{"formula": "BaSO3", "sg": "R3m", "case": "(11-23) surface", "xc": "ML-DFT-r2SCAN", "valence band maximum below the vacuum level [eV]": 5.22}
{"formula": "tetragonal Al₂SiO₅(201) surface", "sg": "P4₂/mnm", "xc": "ML-DFT-r2SCAN", "valence band maximum below the vacuum level [eV]": 7.41}
{"formula": "orthorhombic Cu₆Na₇O₁₃(010) surface", "sg": "Cmcm", "xc": "ML-r²SCAN+U", "valence band maximum below the vacuum level [eV]": 5.04}
{"formula": "trigonal PdBa₁₄Se₉S₄(101̄0) surface", "sg": "P3̄1c", "xc": "ML-r²SCAN+rVV10", "valence band maximum below the vacuum level [eV]": 3.58}
{"formula": "monoclinic CuLaTeS(010) surface", "sg": "P2₁/c", "xc": "ML-DFT-r2SCAN", "valence band maximum below the vacuum level [eV]": 4.67}
{"formula": "monoclinic SiSeS₃(100) surface", "sg": "P2₁/c", "xc": "ML-r²SCAN+rVV10", "valence band maximum below the vacuum level [eV]": 6.17}
{"formula": "TeFeSi2O6", "sg": "C2/c", "case": "(110) surface", "xc": "ML-DFT-r2SCAN", "valence band maximum below the vacuum level [eV]": 4.91}
{"formula": "trigonal YSBr(0001) surface", "sg": "P3̄m1", "xc": "ML-r²SCAN+rVV10", "valence band maximum below the vacuum level [eV]": 7.25}
{"formula": "wurtzite LiCl(213̄0) surface", "xc": "ML-DFT-r2SCAN", "valence band maximum below the vacuum level [eV]": 7.78}
{"formula": "Cs4KReO6", "sg": "C2/m", "case": "(11-1) surface", "xc": "ML-DFT-r2SCAN", "valence band maximum below the vacuum level [eV]": 2.77}
{"formula": "rhombohedral NiTl₄F₆(123̄2) surface", "sg": "R3̄c", "xc": "ML-r²SCAN+rVV10", "valence band maximum below the vacuum level [eV]": 5.41}
{"formula": "tetragonal PtMnI₄(101) surface", "sg": "P4₂/mcm", "xc": "ML-r²SCAN+U+rVV10", "valence band maximum below the vacuum level [eV]": 5.89}
{"formula": "monoclinic Rb₃GeSe₃(011) surface", "sg": "P2₁/c", "xc": "ML-DFT-r2SCAN", "valence band maximum below the vacuum level [eV]": 3.58}
{"formula": "tetragonal TaKN₂(001) surface", "sg": "P4/nmm", "xc": "ML-r²SCAN+rVV10", "valence band maximum below the vacuum level [eV]": 2.60}
{"formula": "LaB3O6", "sg": "P-1", "case": "(001) surface", "xc": "ML-r²SCAN+rVV10", "valence band maximum below the vacuum level [eV]": 7.07}
{"formula": "hexagonal Ta₂Ag₂BaO₇(101̄0) surface", "sg": "P6₃/mmc", "xc": "ML-DFT-r2SCAN", "valence band maximum below the vacuum level [eV]": 5.33}
{"formula": "orthorhombic CuSbSe₂(001) surface", "sg": "Pnma", "xc": "ML-r²SCAN+rVV10", "valence band maximum below the vacuum level [eV]": 5.03}
{"formula": "orthorhombic MgBaS₂(101) surface", "sg": "Pnma", "xc": "ML-r²SCAN+rVV10", "valence band maximum below the vacuum level [eV]": 4.70}
{"formula": "orthorhombic Cd₂BaO₃(100) surface", "sg": "Pmmn", "xc": "ML-r²SCAN+rVV10", "valence band maximum below the vacuum level [eV]": 4.54}
{"formula": "monoclinic CuCo₄O₅(312̄) surface", "sg": "C2/m", "xc": "ML-DFT-r2SCAN", "valence band maximum below the vacuum level [eV]": 4.27}
{"formula": "trigonal Ag₃CsSeS(0001) surface", "sg": "P3m1", "xc": "ML-r²SCAN+rVV10", "valence band maximum below the vacuum level [eV]": 3.23}
{"formula": "tetragonal Sr₄PBr₅(101) surface", "sg": "I4̄2d", "xc": "ML-DFT-r2SCAN", "valence band maximum below the vacuum level [eV]": 4.26}
{"formula": "Ca2(CN2)Br2", "sg": "C2/m", "case": "(001) surface", "xc": "ML-DFT-r2SCAN", "valence band maximum below the vacuum level [eV]": 6.86}
{"formula": "triclinic C₆H₈O₄(110) surface", "sg": "P1̄", "xc": "ML-r²SCAN+rVV10", "valence band maximum below the vacuum level [eV]": 6.28}
{"formula": "monoclinic Y₂LiSbO₆(101) surface", "sg": "P2₁/c", "xc": "ML-DFT-r2SCAN", "valence band maximum below the vacuum level [eV]": 5.83}
{"formula": "orthorhombic ZnCs₂SiS₄(010) surface", "sg": "Fddd", "xc": "ML-r²SCAN+rVV10", "valence band maximum below the vacuum level [eV]": 4.80}
{"formula": "trigonal AgMgAcAs₂(112̄0) surface", "sg": "P3m1", "xc": "ML-DFT-r2SCAN", "valence band maximum below the vacuum level [eV]": 4.14}
{"formula": "MgSiAs2", "sg": "I-42d", "case": "(110) surface", "xc": "ML-r²SCAN+rVV10", "valence band maximum below the vacuum level [eV]": 5.52}
{"formula": "orthorhombic HfRb₂S₄(010) surface", "sg": "Pbca", "xc": "ML-r²SCAN+rVV10", "valence band maximum below the vacuum level [eV]": 4.22}
{"formula": "orthorhombic Mg₂GeO₄(001) surface", "sg": "Imma", "xc": "ML-DFT-r2SCAN", "valence band maximum below the vacuum level [eV]": 6.83}
{"formula": "orthorhombic CdCu₂SiSe₄(001) surface", "sg": "Pmn2₁", "xc": "ML-DFT-r2SCAN", "valence band maximum below the vacuum level [eV]": 5.05}
{"formula": "orthorhombic MgYCsTe₃(010) surface", "sg": "Cmcm", "xc": "ML-r²SCAN+rVV10", "valence band maximum below the vacuum level [eV]": 3.14}